Estimates, from a fitted model

# ML-estimated band gap [eV]; ML-estimated Debye temperature θ_D [K]; ML-estimated fusion temperature [K]; ML-estimated volume per atom [Å^3]
La5.75Pr0.25BiN3O6 = 1.9 324 1840 17.2
Co2O3 = 1.5 619 1777 9.0
potassium rubidium arsenide (K2.9Rb0.1As) [#194] = 0.9 189 978 38
CaTi0.95V0.05O3 = 3.0 628 2166 11.2
GaN0.8Br0.2 = 3.1 429 1823 14.2
potassium chromium silver sulfide (K2CrAgS4) = 1.5 201 980 26
Na0.92Tl0.08BiP2Se7 = 1.5 166 822 27
EuInCu3S4 [Ama2] = 1.6 256 1321 20